According to ML-r²SCAN, Al$_3$CuZr$_5$ (P6$_3$/mcm) has a bulk elastic modulus of 111 GPa. According to ML-r2SCAN+rVV10, Tl(0001) on MoSi-ended Mo3Si(001) (A15 structure) (remark: this method failed a lab check) has a separation work of 1.80 J m⁻². According to ML-r²SCAN, Nb$_4$CuRu$_8$Li$_3$O$_{24}$ (11-1) (P-1) has a surface energy σ of 1.22 J m⁻². According to ML-r2SCAN+rVV10 with HSE06 band edges, CaCN$_2$(11-20) (R-3m) with a BaI$_2$(100) (Pnma) overlayer has a valence band lineup (film measured from the substrate) of -0.74 eV.